Formula & Space group & Theory & Result \\
\hline
RuLaSr$_2$O$_6$ & Pc & ML-DFT-r2SCAN & formation energy E$_f$ calculated with spin–orbit coupling (SOC) -2.7 eV per atom \\
Zn$_{23}$Sc$_9$Ge$_3$ & C2/m & ML-DFT-r2SCAN & imaginary part of the interband dielectric function at 3 eV 15 \\